These calculated values have been blurred a little, so none is exact

[approximate hybrid DFT (HSE06)] alpha-Al2O3 (R-3c), La on Al's site next to Ti on Al's site: binding energy ((La_Al–Ti_Al)^{2+} from La_Al^{1+} + Ti_Al^{1+}, positive = bound) = 0.15 eV
[approximate hybrid DFT (HSE06)] orthorhombic HfO2 (Pca21, no. 29), C–H defect pair (C_O–H_i): binding energy (Fermi energy at the conduction band edge, positive = bound) = -0.18 eV